These calculated values have been blurred a little, so none is exact

| Formula | System | Theory | Transition level above valence band (+2/+1) [eV] |
|---|---|---|---|
| silicon | Au on Si's site next to Se on Si's site | approximate HSE06 | -0.2 |